Values estimated by a neural network for known or invented materials:

an ML model of a learned potential gives amorphous aluminum silicon yttrium oxide (Si/(Al+Si+Y) = 0.35, Y/(Al+Si+Y) = 0.09) a mass density of 2.9 g/cm^3.